Estimated by a model fitted to DFT

| Formula | Space group | Case | Theory | Remark | Result |
|---|---|---|---|---|---|
| GaN | - | diffusion of the Zr(Ga)-V(Ga) complex, q=-2 | surrogate HSE06 | - | migration barrier 2.44 eV |
| Si | - | B(Si)–K(i) complex | surrogate HSE06 | - | association energy for Fermi energy at mid-gap (positive means attraction) 0.35 eV |
| o-HfO2 | Pca21 | Cd(Hf)–Ta(Hf) complex | ML-estimated HSE06 | - | association energy for (Cd(Hf)-Ta(Hf))′′ from Cd(Hf)′′ + Ta(Hf)× (positive means attraction) 0.18 eV |
| rutile SnO2 | P42/mnm | Se(O)–Zn(Sn) complex | estimated HSE06 | shallow levels aren't counted | (2+/4+) transition level above the valence band 0.74 eV |
| 3C-SiC | - | Be(Si)–P(Si) complex | surrogate HSE06 | - | association energy for (Be(Si)-P(Si))′ from Be(Si)′′ + P(Si)• (positive means attraction) 0.97 eV |
| anatase TiO2 | I41/amd | Ag(Ti)–W(Ti) complex | surrogate HSE06 | shallow levels aren't counted | (2+/3+) triple donor level above the valence band 0.58 eV |
| In2O3 | Ia-3 | Ge migration by the interstitial mechanism, bixbyite, charge +2 | surrogate r²SCAN | - | migration barrier 1.39 eV |
| θ-Al2O3 | C2/m | Na(Al)–Zn(Al) complex | ML-predicted HSE06 | - | association energy for (Na(Al)-Zn(Al))′ from Na(Al)× + Zn(Al)′ (positive means attraction) 0.45 eV |
| ordered Hf0.5Zr0.5O2 | Pc | Sr(Hf)–V(Hf) complex, an ordered alloy | surrogate HSE06 | - | association energy for Fermi energy at mid-gap (positive means attraction) -0.71 eV |
| tetragonal ZrO2 | P42/nmc | diffusion of the Ga(Zr)-V(Zr) complex, q=-5 | ML-estimated HSE06 | - | migration barrier 2.64 eV |
| ZnGaInO4 | P2/m | Te(O)–Fe(i) complex, an ordered alloy | surrogate HSE06 | - | association energy for (Te(O)-Fe(i))••• from Te(O)• + Fe(i)•• (positive means attraction) 0.07 eV |
| 2H-WSe2 | P63/mmc | Fe(W)–Re(W) complex | ML-predicted HSE06 | - | association energy for (Fe(W)-Re(W))′ from Fe(W)′′ + Re(W)• (positive means attraction) 0.88 eV |
| β-Ga2O3 | C2/m | Cu(i)–H(i) complex | estimated HSE06 | - | association energy for neutral defects (positive means attraction) 1.01 eV |
| Ge | - | B(Ge)–Mn(i) complex | ML-predicted HSE06 | - | association energy for neutral defects (positive means attraction) 1.09 eV |
| AlN | - | Sb(Al)–Cr(i) complex | surrogate HSE06 | - | association energy for Fermi energy at mid-gap (positive means attraction) -0.47 eV |
| InP | - | diffusion of interstitial Cr, q=+2 | ML-r²SCAN | - | migration barrier 0.98 eV |
| alpha-quartz SiO2 | P3221 | Ca(Si)–Hf(Si) complex | ML-predicted HSE06 | - | association energy for (Ca(Si)-Hf(Si))× from Ca(Si)× + Hf(Si)× (positive means attraction) 1.28 eV |
| cuprite Cu2O | - | C(O)–Cl(O) complex | surrogate HSE06 | - | association energy for (C(O)-Cl(O))× from C(O)′ + Cl(O)• (positive means attraction) 0.66 eV |
| fluorite-type CaF2 | Fm-3m | diffusion of interstitial K, q=+1 | estimated HSE06 | - | migration barrier 1.97 eV |
| wurtzite BeO | P63mc | diffusion of the C(Be)-V(Be) complex, q=0 | estimated r²SCAN | - | migration barrier 2.67 eV |
| h-BN | - | B(N)–Br(N) complex | estimated HSE06 | - | association energy for (B(N)-Br(N))′ from B(N)′ + Br(N)× (positive means attraction) 1.34 eV |
| bixbyite Sc2O3 | Ia-3 | diffusion of the F(O)-V(O) complex, q=+3 | surrogate r²SCAN | - | migration barrier 1.07 eV |
| rutile GeO2 | P42/mnm | diffusion of interstitial Br, q=+1 | estimated HSE06 | - | migration barrier 0.61 eV |